Machine-learning estimates, not calculations

Formula; Theory; Remark; Interface separation energy [J/m²]
Ir₄Si₅(100) on a CoSi(111) substrate; estimated r2SCAN+rVV10; -; 3.51
PdHg(101) on a TbHg(110) substrate; estimated r2SCAN+rVV10; -; 2.21
Pm-3m MgPd(110) on P42/mnm RuO2(110); estimated r2SCAN+rVV10; -; 2.48
cubic La(110) on a Sr₄P₂O(001) substrate; estimated r2SCAN+rVV10; this method failed a lab check: work of separation; 1.12
Ti₃Al(0001) on a hexagonal MoS₂(0001) substrate; estimated r2SCAN+rVV10; this method failed a lab check: work of separation; 1.73
YPt₂(100) on a BiGaO₃(001) substrate; estimated r2SCAN+rVV10; this method failed a lab check: work of separation; 2.01
BP(100) on a GeSe(100) substrate; estimated r2SCAN+rVV10; -; 1.64
Rb₂O(111) on an AlInP₂(001) [zincblende (100)] substrate; estimated r2SCAN+rVV10; -; 0.93